# Neural-network predictions for real and hypothetical materials

When Ag3 Sc1 Sr2 (space group P4/mmm) is calculated with ML-r2SCAN meta-GGA, the C12 is 35 GPa.